Crystal; Symmetry; Theory; Predicted band gap [eV]
K₂GeTe₂; P6̄m2, hexagonal; ML-HSE06; 1.6
K₂CrAg₃F₆; C2/m, monoclinic; ML-HSE06; 1.8